All values below are estimates from a machine-learned model of what the named method would give, not calculations or measurements. Some random noise has been added.

Q: What is the surrogate r2SCAN relaxed separation work for the CuPd(110)/Hf-ended SrHfO3(101) (orthorhombic perovskite structure) interface after the addition of B impurities at 7.5e14 cm⁻² (remark: not checked against measurements)? A: 1.80 J/m².
Entry for the Cu(111)/HfO2(-111) (baddeleyite structure) boundary decorated with 11.5 atoms of B per square nanometre (remark: this method failed a lab check: a work of adhesion's change between two substrates): surrogate r2SCAN+rVV10 interfacial work of separation (both surfaces relaxed, impurity retained by the one that binds it more strongly) = about 1.2 J/m2.
For the work of separation (relaxed, with the impurity staying on whichever surface gives the lower energy) of TiAl(101)/Ti-ended Mn5Si3-type Ti5Si3(10-11) with Cl at a coverage of 1/4 ML between film and substrate (remark: not checked against measurements), surrogate r2SCAN yields 1.2 J/m2.
The work of separation (relaxed, with the impurity staying on whichever surface gives the lower energy) obtained with surrogate r2SCAN for AgMg(110) on ZnTiO3(0001) (ilmenite structure) with S at 9.0 atoms per nm² trapped beneath the film (remark: not checked against measurements) is about 1.4 J/m2.
The short answer is that the surrogate r2SCAN+rVV10 relaxed separation energy per unit area for Ag(111) on MoO2(-101) (tugarinovite structure) with a sheet density of 1.3e15 S atoms per cm² where the two meet (remark: this method has passed no lab check, and failed one on pairs that react) is 0.5 J/m².
The table lists the surrogate r2SCAN+rVV10 relaxed work of separation (cost per unit area of detaching the film, with the impurity on the more favourable face) for α-MoB-type MoB(110) covered first with 8.1 atoms/nm² of Cl and then with NiAl(110) (remark: this method has passed no lab check, and failed one on pairs that react) as 0.60 J/m2.
Using surrogate r2SCAN+rVV10, we find that the work of separation (relaxed, with the impurity staying on whichever surface gives the lower energy) for an overlayer of Au(111) on TiO2-ended SrTiO3(001) (cubic perovskite structure) with 2.2e14 H atoms per square centimetre at the buried interface (remark: this method failed a lab check: a work of adhesion's change between two substrates) is about 0.7 J/m².
For the Tl(0001)/PtSi(011) (MnP structure) stack with 13.7 N atoms per square nanometre between the layers (remark: this method has passed no lab check, and failed one on pairs that react), the surrogate r2SCAN+rVV10 work of separation after relaxation is 0.4 J/m2.
The relaxed separation energy per unit area that surrogate r2SCAN+rVV10 assigns to RuAl(110) on NbB(111) (CrB structure) with O impurities at 4.9e14 cm⁻² between them (remark: this method has passed no lab check, and failed one on pairs that react) is about 3.0 J/m2.
The entry for the Sn(100)/Mo2N(100) (anti-anatase structure) interface after the addition of Cl at 7.0 atoms per nm² (remark: this method has passed no lab check, and failed one on pairs that react) records the surrogate r2SCAN+rVV10 relaxed separation energy per unit area as about 0.4 J/m2.
The surrogate r2SCAN+rVV10 data give the work of separation (relaxed, with the impurity staying on whichever surface gives the lower energy) for an overlayer of Ir(001) on Na2O(111) (antifluorite structure) with an amount of O equivalent to 0.20 ML at the buried interface (remark: this method failed a lab check: a work of adhesion's change between two substrates) as 0.9 J/m².
If you need the interfacial work of separation (both surfaces relaxed, impurity retained by the one that binds it more strongly) for an overlayer of Ni(001) on baddeleyite-type HfO2(001) with Zr at a dose of 7.6e14 cm^-2 at the buried interface (remark: not checked against measurements), surrogate r2SCAN gives 2.6 J/m2.
